Estimated by a model fitted to DFT

Mg(0001) [P6₃/mmc] covered by Nb₃Au(111) [Pm-3n]
functional: surrogate r2SCAN+rVV10
ideal work of separation: 2.23 J/m2

PbSe(111) [Fm-3m] covered by PbF₂(111) [Fm-3m]
functional: surrogate r2SCAN+rVV10
ideal work of separation: 0.37 J/m2

InTaO₄(11-1) [P2/c] covered by NbSb₂(001) [C2/m]
functional: surrogate r2SCAN+rVV10
remark: this method failed a lab check: work of separation
ideal work of separation: 1.71 J/m2

Cu₆Sn₅(100) [C2/c] covered by ZrTe(10-11) [P-6m2]
functional: surrogate r2SCAN+rVV10
ideal work of separation: 2 J/m2

Hf₂Si(001) [I4/mcm] covered by Ti₅Si₄(001) [P4₁2₁2]
functional: surrogate r2SCAN+rVV10
ideal work of separation: 4.02 J/m2

Fm-3m TbTe(100) on P42/mnm IrO2(101)
functional: surrogate r2SCAN+rVV10
ideal work of separation: 2.59 J/m2

TaSb₂(10-1) [C2/m] covered by PrCd(100) [Pm-3m]
functional: surrogate r2SCAN+rVV10
ideal work of separation: 2.25 J/m2

RbAu(110) [Pm-3m] covered by KBiS₂(10-14) [R-3m]
functional: surrogate r2SCAN+rVV10
ideal work of separation: 0.46 J/m2

YCo₅(11-21) [P6/mmm] covered by BaAg₂(011) [Imma]
functional: surrogate r2SCAN+rVV10
ideal work of separation: 2.01 J/m2

P4/mmm TaRu(101) on Pm-3m ZrIr3(110)
functional: surrogate r2SCAN+rVV10
ideal work of separation: 5.42 J/m2

P6422 TaSi2(10-10) on Fm-3m CaF2(111)
functional: surrogate r2SCAN+rVV10
remark: this method failed a lab check: work of separation
ideal work of separation: 0.95 J/m2

ZrSe₂(0001) [P-3m1] covered by Ti₂AlN(0001) [P6₃/mmc]
functional: surrogate r2SCAN+rVV10
remark: this method failed a lab check: work of separation
ideal work of separation: 2.25 J/m2